crystal	theory	remark	result
orthorhombic BaAu2P4 (001)/trigonal Pr2O3 (0001) interface	ML-r2SCAN+rVV10 with HSE06 band edges	4f levels left out	conduction band offset of BaAu2P4 with respect to Pr2O3 -2.1 eV
cubic SrSe (100)/tetragonal CuInSe2 (101) interface	ML-r2SCAN+rVV10 with HSE06 band edges	-	conduction band offset of SrSe with respect to CuInSe2 1.7 eV
tetragonal NbO2 (100)/hexagonal CrSi2 (10-10) interface	ML-r2SCAN+rVV10 with HSE06 band edges	-	conduction band offset of NbO2 with respect to CrSi2 -0.6 eV
α-BiTaO4 (110)/hexagonal AlN (11-20) interface	ML-r2SCAN+rVV10 with HSE06 band edges	-	conduction band offset of BiTaO4 with respect to AlN -2.2 eV
antifluorite Be2C (111)/tetragonal TeO2 (101) interface	ML-r2SCAN+rVV10 with HSE06 band edges	-	conduction band offset of Be2C with respect to TeO2 0.6 eV
rhombohedral B6P (10-11)/half-Heusler LiZnP (110) interface	ML-r2SCAN+rVV10 with HSE06 band edges	-	conduction band offset of B6P with respect to LiZnP 0.6 eV
Pnnm FeP2(101) on Fm-3m Rb2O(100)	ML-r2SCAN+rVV10 with HSE06 band edges	-	conduction band offset of FeP2 with respect to Rb2O -1.3 eV
α-AlAsO4 (0001)/rhombohedral GeSb2Te4 (0001) interface, fit 2	ML-r2SCAN+rVV10 with HSE06 band edges	-	conduction band offset of AlAsO4 with respect to GeSb2Te4 2.2 eV
P63/mmc WS2(0001) on I-42d AgInTe2(001)	ML-r2SCAN+rVV10 with HSE06 band edges	-	conduction band offset of WS2 with respect to AgInTe2 0.9 eV
cubic SiC2N4 (111)/rhombohedral KLaO2 (0001) interface	ML-r2SCAN+rVV10 with HSE06 band edges	-	conduction band offset of SiC2N4 with respect to KLaO2 -0.9 eV
rhombohedral KHoS2 (0001)/zinc-blende ZnTe (100) interface	ML-r2SCAN+rVV10 with HSE06 band edges	4f levels left out	conduction band offset of KHoS2 with respect to ZnTe 1.4 eV
cubic CsF (100)/rhombohedral ScCl3 (0001) interface	ML-r2SCAN+rVV10 with HSE06 band edges	-	conduction band offset of CsF with respect to ScCl3 4.2 eV